Machine-learning estimates, not calculations

Calculations on titanium incorporated on the hafnium sublattice complexed with lithium incorporated on the hafnium sublattice in ferroelectric orthorhombic HfO2 with surrogate HSE06 yield a binding energy E_b (isolated defects minus complex) for (Li_Hf-Ti_Hf)^3- from Li_Hf^3- + Ti_Hf^0 of 0.38 eV.
Calculations on lithium at an interstitial site complexed with carbon incorporated on the oxygen sublattice in low quartz (SiO2) with surrogate HSE06 yield a binding energy E_b (isolated defects minus complex) for (C_O-Li_i)^3+ from C_O^2+ + Li_i^+ of -1.64 eV.
Calculations on scandium incorporated on the carbon sublattice complexed with oxygen incorporated on the carbon sublattice in 4H-SiC [P63mc] with estimated HSE06 yield a binding energy E_b (isolated defects minus complex) for (O_C-Sc_C)^+ from O_C^2+ + Sc_C^- of 1.87 eV.
Calculations on Mg on Al's site next to Si on O's site in θ-Al2O3 [C2/m] with ML-estimated HSE06 yield a binding energy E_b (isolated defects minus complex) for (Mg_Al-Si_O)^3+ from Mg_Al^- + Si_O^4+ of 2.94 eV.
Calculations on Cl on Si's site next to interstitial F in diamond cubic Si [Fd-3m] with surrogate HSE06 yield a binding energy E_b (isolated defects minus complex) for neutral pair from neutral constituents of 2.43 eV.
Calculations on calcium incorporated on the zirconium sublattice complexed with arsenic incorporated on the oxygen sublattice in zircon-type ZrSiO4 with ML-estimated HSE06 yield a binding energy E_b (isolated defects minus complex) for neutral pair from neutral constituents of 4.48 eV.
With surrogate HSE06, we obtain for vanadium at an interstitial site complexed with lithium at an interstitial site in beta-Ga2O3 [C2/m] a binding energy E_b (isolated defects minus complex) for (Li_i-vanadium_i)^3+ from Li_i^+ + vanadium_i^2+ of -0.58 eV.
Calculations on potassium incorporated on the zinc sublattice complexed with an indium-on-gallium antisite defect in InGaZnO4 [P2/m] (an ordered alloy) with ML-HSE06 yield a binding energy E_b (isolated defects minus complex) for neutral pair from neutral constituents of 0.01 eV.